Neural-network predictions for materials that may not exist (not calculations)

[ML-r²SCAN+U shifted to the HSE06 gap] barium magnesium molybdenum oxide (BaMgMo2O8) (space group Cm, #8): refractive index at 589 nm = 1.91
[ML-r²SCAN shifted to the HSE06 gap] MgS2O7 (space group P21/c): refractive index at 589 nm = 1.55
[ML-r²SCAN+U shifted to the HSE06 gap] silver zinc scandium bromide (AgZnScBr6) (space group P-31c, #163): refractive index at 589 nm = 2.10
[ML-r²SCAN+rVV10 shifted to the HSE06 gap] yttrium copper selenide (YCuSe2) (space group P-421m, #113): refractive index at 589 nm = 3.11